1. C₃Hf₄N₂Sr (R3̄m): ML-r2SCAN bulk elastic modulus 208 GPa
2. B₄InKNb₂O₁₂ (Pc): ML-r²SCAN+rVV10 bulk elastic modulus 50.3 GPa
3. Fe₈Ge₂Si₃Ta (P3m1): ML-r2SCAN bulk elastic modulus 158 GPa
4. CoScSi₃ (Cmmm): ML-r2SCAN bulk elastic modulus 138 GPa
5. SrNpFe4Sb3O14 (R-3): ML-r²SCAN+U bulk elastic modulus 62 GPa
6. Ba2CuSn2F14 (C2/c): ML-r2SCAN bulk elastic modulus 46.0 GPa
7. Ba7Ge7P8Pd4Rh14 (P-6): ML-r2SCAN bulk elastic modulus 105 GPa
8. Cs₃O₈ScV₂ (P3̄m1): ML-r2SCAN bulk elastic modulus 50.7 GPa